Machine-learning estimates for possibly hypothetical materials.

When CoI2 (2L) is calculated with ML-r2SCAN+rVV10 (remark: this method failed a lab check), the work of adhesion is 0.217 J m-2.
We ran ML-r2SCAN+rVV10 on FeCl2 (2L) (remark: this method failed a lab check) and found that its work of adhesion is 0.207 J m-2.
We ran ML-r2SCAN+rVV10 on VSn2Te2 (2L) (remark: this method failed a lab check) and found that its work of adhesion is 0.361 J m-2.
We ran ML-r2SCAN+rVV10 on GaVCl (2L) (remark: this method failed a lab check) and found that its work of adhesion is 0.287 J m-2.
We ran ML-r2SCAN+rVV10 on PbBi2Se4 (2L) (remark: this method failed a lab check) and found that its work of adhesion is 0.294 J m-2.
We ran ML-r2SCAN+rVV10 on Te2TlO3 (2L) (remark: this method failed a lab check) and found that its work of adhesion is 0.432 J m-2.
We ran ML-r2SCAN+rVV10 on MnPS3 (2L) (remark: this method failed a lab check) and found that its work of adhesion is 0.247 J m-2.
When TiSe2 (2L) is calculated with ML-r2SCAN+rVV10 (remark: this method failed a lab check), the work of adhesion is 0.329 J m-2.
We ran ML-r2SCAN+rVV10 on VO2 (2L) (remark: this method failed a lab check) and found that its work of adhesion is 0.476 J m-2.
We ran ML-r2SCAN+rVV10 on bilayer NbRhSe4 (remark: this method failed a lab check) and found that its work of adhesion is 0.354 J m-2.
When Mn5S2Cl6 (2L) is calculated with ML-r2SCAN+rVV10 (remark: this method failed a lab check), the work of adhesion is 0.260 J m-2.
We ran ML-r2SCAN+rVV10 on bilayer NbNiTe3 (remark: this method failed a lab check) and found that its work of adhesion is 0.359 J m-2.